| Compound | Symmetry | Theory | Remark | Result |
|---|---|---|---|---|
| monolayer PtSe2 on ZrSiTe | - | ML-r2SCAN+rVV10 | - | unrelaxed work of separation 0.3 J/m² |
| amorphous K24Sb9Se67 | - | ML-r2SCAN+rVV10 | a learned potential made the glass | density 4.3 g/cm³ |
| Au4Zn4RaBa7O8 | P-3m1 | ML-r2SCAN | - | plasma frequency 2.2 eV |
| Al18.1Si15.5Sr4.2O62.3 glass | - | ML-r2SCAN | a learned potential made the glass | formation energy -3.1 eV/atom |